ML-DFT-r2SCAN predicts that tetragonal Rh3Al [No. 82] has an E_form of -0.48 eV per atom. ML-r2SCANh gives tetragonal NaAlSe2 [No. 122] an E_form of -1.27 eV per atom. ML-r2SCAN+rVV10 gives orthorhombic C7H3NO4Ni [No. 33] an E_form of -0.46 eV per atom. ML-DFT-r2SCAN predicts that tetragonal SrCuGaSi2 [No. 119] has an E_form of -0.35 eV per atom. ML-DFT-PBEsol predicts that Al31Zn6Ga3Ag5 [Cmm2] has an E_form of 0.00 eV per atom. ML-DFT-r2SCAN gives orthorhombic Ba3Au4Zn2 [No. 38] an E_form of -0.64 eV per atom. ML-r2SCAN+rVV10 gives monoclinic C4H4HgO6 [No. 15] an E_form of -0.79 eV per atom. ML-DFT-PBEsol predicts that triclinic CsRb3GaHf2ZrTaO12 [No. 1] has an E_form of -2.71 eV per atom. ML-DFT-r2SCAN gives orthorhombic CaV2Fe10 [No. 71] an E_form of 0.06 eV per atom. ML-r2SCAN+rVV10 predicts that C10H8N2O4Zn [P-1] has an E_form of -0.40 eV per atom. ML-r2SCAN+U predicts that monoclinic Na2Fe3O6 [No. 12] has an E_form of -1.69 eV per atom. ML-DFT-r2SCAN gives rhombohedral Ta2Si2Ni3Pd13 [No. 160] an E_form of -0.38 eV per atom. ML-r2SCAN+rVV10 gives trigonal CsTh2As2P [No. 156] an E_form of -1.33 eV per atom. ML-r2SCAN+rVV10 predicts that Rb2Y2PuS6 [C2/m] has an E_form of -2.07 eV per atom. ML-DFT-r2SCAN gives trigonal Mo3Ta5O16 [No. 164] an E_form of -2.59 eV per atom. ML-DFT-r2SCAN gives YSc2P3 [P-3m1] an E_form of -1.75 eV per atom.